| crystal | symmetry | functional | distance to the next conduction band of its spin [eV] |
|---|---|---|---|
| BaCuF5 | C2/c | ML-r2SCAN meta-GGA | 0.06 |
| Ba2MnUO6 | Fm-3m | ML-r2SCAN+U | 0.35 |